Surrogate-model predictions for real and hypothetical materials (not calculations).

formula; space group; system; theory; remark; result
Ag2B2Se3S; C2; neutral S vacancy, S-rich; ML-r²SCAN; -; formation energy E_f 2.38 eV
Ga₆MgGeAs₈ (112); Imm2; -; ML-r²SCAN; -; surface energy per unit area 0.71 J m-2
eulytite-type Bi₄Ge₃O₁₂ (100) on top of palmierite-type Ba₃V₂O₈ (0001); -; -; ML-r²SCAN+rVV10 with HSE06 band edges; -; barrier height for holes going from Bi₄Ge₃O₁₂ to Ba₃V₂O₈ -0.62 eV
InGaAs₂ with an a-Ni₀.₉Ta₀.₁O₀.₇N₀.₃ overlayer; -; -; ML-r²SCAN with hybrid band edges; "a learned potential made the glass; this method failed a lab check"; electron barrier height 1.84 eV
amorphous Te85Hf15 oxide; -; -; ML-r²SCAN+rVV10; a learned potential made the glass; material density 5.95 g/cm³
ZnS₀.₆₈₇₅Te₀.₃₁₂₅/GaAs heterostructure (substrate: Al₀.₁₂₅Ga₀.₈₇₅As(001)); -; -; ML-HSE06 + SOC; this method failed a lab check; barrier height for electrons going from ZnS₀.₆₈₇₅Te₀.₃₁₂₅ to GaAs -0.18 eV
Hf2InGaSe4; Pmn21; neutral Hf vacancy, Hf-rich; ML-r²SCAN; -; formation energy E_f 2.96 eV
SrBeSe2; Pna21; interstitial Se, in the growth that favours it most; ML-r²SCAN with HSE06 band edges; further charges may be stable; formation energy for EF in the middle of the band gap 0.98 eV
KHTeOF₄ (001); P2₁; from the bulk band edges; ML-r²SCAN; -; valence band maximum below the vacuum level 7.67 eV
In₆Li₄Se₁₁; C2; -; ML-r²SCAN+rVV10; -; E_f -0.93 eV atom⁻¹
ZrGa₂O₅; Cmcm; -; ML-G0W0 with spin-orbit coupling; -; estimated bandgap 5.80 eV
Fe₂ZnH₈; R3̄m; point defect v_H⁰, H-rich; ML-r²SCAN; -; formation energy E_f 0.56 eV
Ga₀.₂₃Si₀.₂₉Te₀.₄₁S₀.₀₇ glass; -; -; ML-r²SCAN+D3; a learned potential made the glass; formation energy per atom (ΔEf) -0.17 eV atom⁻¹
Tc₄CrTaGe₂ (101); Pnma; -; ML-r²SCAN; -; vacuum work function 4.49 eV
Si₀.₂₆As₀.₀₅Sb₀.₁₃Te₀.₅₆ glass; -; -; an ML model of a learned potential; -; mass density ρm 4.67 g/cm³
silicon titanium oxynitride glass (Ti/(Si+Ti) = 0.2, N/(N+O) = 0.18); -; -; an ML model of a learned potential; -; mass density ρm 2.59 g/cm³
Pd₃Mg₃BaS₃O₁₆; P2₁; -; ML-r²SCAN+rVV10; -; bulk elastic modulus 65 GPa
Mn₃S (211); P4₂/n; -; ML-r²SCAN; -; vacuum work function 3.90 eV
Sc₂GeSe₅; Imm2; point defect Se_Sc; ML-r²SCAN+rVV10 with HSE06 band edges; further charges may be stable; (1+/0) defect level above the top of the valence band 0.53 eV
LaZrTa3O11; C2; -; ML-r²SCAN; -; E_f -3.39 eV atom⁻¹
L12 ScRh₃ (100) deposited on rutile RuO₂ (110), coincidence cell 2; -; -; ML-r²SCAN+rVV10; this method failed a lab check; work of separation (WoS) 3.48 J m-2
Au₂PtMg; P4/mmm; -; ML-r²SCAN; -; direction-averaged coefficient of linear thermal expansion (CLTE) at 300 K 14.0 ppm/°C
Sn₂GeTe₃; Immm; -; ML-HSE; -; estimated bandgap 0.17 eV
CdAc₂K₃B₃O₁₀ (3̄11); P1̄; from the bulk band edges; ML-r²SCAN; -; valence band maximum below the vacuum level 4.86 eV